These calculated values have been blurred a little, so none is exact

wurtzite ZnO, Li_Zn-S_O pair / approximate HSE06 (remark: Li_Zn–S_O(+5) can rearrange into a lower defect; Li_Zn–S_O(+5) may not be converged; Li_Zn–S_O(+3) has rearranged away from the named sites; Li_Zn–S_O(+3) may not be converged) / +5/+3 ionization level above the VBM: 0.34 eV